These calculated values have been blurred a little, so none is exact

approximate HSE06 gives the Lu_Hf-Sr_Hf complex in baddeleyite-type HfO2 (remark: the host may rearrange around Lu_Hf–Sr_Hf(0); the host may rearrange around Sr_Hf(0)) a binding energy in the neutral charge state of 0.58 eV.
approximate HSE06 gives B occupying one Al site next to a single B atom replacing Al in wurtzite AlN (P63mc) a E_B (neutral) of 0.1 eV.
approximate HSE06 predicts that Ge in place of one Zr atom paired with a Ti_Zr substitution in monoclinic ZrO2 (remark: the host may rearrange around Ge_Zr–Ti_Zr(+2)) has an energy lowering upon pairing, Ge_Zr(+1) + Ti_Zr(+1) → Ge_Zr–Ti_Zr(+2) of 0.63 eV.
approximate HSE06 predicts that the W_In-Zr_In pair in bixbyite In2O3 has an equilibrium binding energy at mid-gap of -0.69 eV.
approximate HSE06 gives the C-on-O substitution with C occupying one O site as its nearest neighbour in β-Ga2O3 a binding energy (positive if they attract) (between neutral defects) of 2.44 eV.
approximate HSE06 gives Si substituting for Sc immediately neighbouring a vacancy left by a missing Sc atom in bixbyite Sc2O3 a neutral complex dissociation energy of 4.55 eV.
approximate HSE06 predicts that La in place of one Hf atom next to a H interstitial in HfZrO4 (Pc) (an ordered alloy) (remark: the host may rearrange around La_Hf–H_i(+2); the host may rearrange around La_Hf(+2)) has a binding energy at E_F = the host's own trapped hole's level of -0.06 eV.
approximate HSE06 gives the B_C substitutional defect adjacent to a vacant C site in diamond a binding energy of the pair in charge state -1 of 1.4 eV.
approximate HSE06 predicts that the V_Ge-V_Ge pair in zinc-blende SiGe (F-43m) (an ordered alloy) (remark: v_Ge–v_Ge(0) can rearrange into a lower defect; v_Ge(0) can rearrange into a lower defect) has a binding energy, neutral complex from neutral partners of 1.84 eV.
approximate HSE06 predicts that F on O's site next to F on O's site in sinoite (Si2N2O) has a binding energy with the Fermi level at the conduction band's bottom of -0.65 eV.
approximate HSE06 gives the first-neighbour pair formed by a vacancy left by a missing P atom and Si occupying one Ga site in zinc-blende GaP (remark: Si_Ga–v_P can rearrange into a lower defect; v_P(-3) can rearrange into a lower defect; v_P can rearrange into a lower defect; a lower state of v_P(-3) may be missing) a binding energy evaluated at the conduction band's bottom of 0.9 eV.
approximate HSE06 gives P at a site normally held by C next to O substituting for C in 4H-SiC (P63mc) an energy lowering upon pairing, O_C(+2) + P_C(+1) → O_C–P_C(+3) of -0.81 eV.
approximate HSE06 gives a complex of O substituting for As and O at an As site in cubic GaAs (remark: the host may rearrange around O_As–O_As(0)) a binding energy (positive if they attract) (between neutral defects) of 1.41 eV.
approximate HSE06 gives Sc at a site normally held by Ti and the Sr vacancy on neighbouring sites in antiferrodistortive SrTiO3 (remark: sensitive to the host's soft mode; the perfect host can distort, which the reference lacks; the host may rearrange around Sc_Ti–v_Sr(0); the host may rearrange around v_Sr(0)) a charge-conserving binding energy for Sc_Ti(-1) + v_Sr(0) + h⁺ → Sc_Ti–v_Sr(0) of 0.95 eV.
approximate HSE06 predicts that a nearest-neighbor pair of Zr at an Al site and C in place of one Al atom in sapphire (Al2O3) (remark: C_Al–Zr_Al(0) has rearranged away from the named sites) has a binding energy (attraction positive) for C_Al(-1) + Zr_Al(+1) → C_Al–Zr_Al(0) of 2.14 eV.
approximate HSE06 predicts that a nearest-neighbor pair of a beryllium vacancy and a vacant beryllium site in alpha-BeO (remark: v_Be–v_Be(-4) may not be converged; v_Be–v_Be can rearrange into a lower defect) has a reaction energy gain for v_Be(-2) + v_Be(-2) → v_Be–v_Be(-4) of -2.09 eV.
approximate HSE06 gives the 1NN complex of an empty Ge lattice site with Ga at a site normally held by Ge in germanium a binding energy for Ga_Ge(-1) + v_Ge(0) + h⁺ → Ga_Ge–v_Ge(0) of 0.82 eV.
approximate HSE06 predicts that a complex of Si occupying one Ge site and a single H interstitial at nearest-neighbour separation in α-quartz GeO2 has a charge-conserving binding energy for Si_Ge(0) + H_i(+1) → Si_Ge–H_i(+1) of -0.47 eV.
approximate HSE06 gives the K interstitial with C at a site normally held by O as its nearest neighbour in low quartz (SiO2) a binding energy with pair and constituents neutral of 4.79 eV.
approximate HSE06 gives a lanthanum atom occupying a calcium site next to a hydrogen interstitial in CaF2 (Fm-3m) a neutral binding energy of 4.52 eV.
approximate HSE06 gives interstitial H and C substituting for As on neighbouring sites in zinc-blende BAs a binding energy (Fermi level at the valence band's top) of 2.05 eV.
approximate HSE06 predicts that B substituting for Ga next to an extra, interstitial N atom in wurtzite GaN has a charge-conserving binding energy for B_Ga(0) + N_i(+2) → B_Ga–N_i(+2) of 1.45 eV.
approximate HSE06 predicts that S on Si's site next to interstitial Ni in diamond cubic Si has a binding energy for S_Si(+1) + Ni_i(0) → S_Si–Ni_i(+1) of 0.54 eV.
approximate HSE06 gives the O monovacancy and Y on the Sn sublattice side by side in litharge-type SnO (remark: Y_Sn–v_O(+1) has rearranged away from the named sites) an equilibrium binding energy at the conduction band's bottom of 0.17 eV.